Surrogate-model predictions

{"formula": "Na(110)/NbN(110) (rock salt structure)", "xc": "estimated r2SCAN+rVV10", "remark": "this method has passed no lab check, and failed one on pairs that react", "ideal work of separation [J/m^2]": 1.6}
{"formula": "LiI(100) with a TaIr₃(100) overlayer", "xc": "estimated r2SCAN+rVV10", "remark": "this method failed a lab check: work of separation", "ideal work of separation [J/m^2]": 0.94}
{"formula": "Mg₃Nb₆O₁₁(112̄0) with a ThTe(110) overlayer", "xc": "estimated r2SCAN+rVV10", "remark": "this method failed a lab check: work of separation", "ideal work of separation [J/m^2]": 2.04}
{"formula": "SrSnO₃(001) with a Cr(110) overlayer", "xc": "estimated r2SCAN+rVV10", "remark": "this method failed a lab check: work of separation", "ideal work of separation [J/m^2]": 3.69}